compound  symmetry  system  method  E_f [eV]
Sc2TeS2  Fddd  neutral S vacancy, S-rich  ML-r2SCAN  3.99
Ag7Sr3Sb4  C2/m  neutral vacancy on the Sb sublattice (VSb), Sb-rich conditions  ML-r2SCAN  1.68
CuSrP2O7  P-1  neutral vacancy on the Sr sublattice (VSr), Sr-rich conditions  ML-r2SCAN  11.06
HfIn7O12  R-3  neutral vacancy on the O sublattice (VO), O-rich conditions  ML-r2SCAN  3.87